| Formula | Functional | Remark | Formation energy E_f [eV atom⁻¹] |
|---|---|---|---|
| glassy (B2O3)0.562(TeO2)0.438 | ML-r2SCAN+rVV10 | a learned potential made the glass | -2.03 |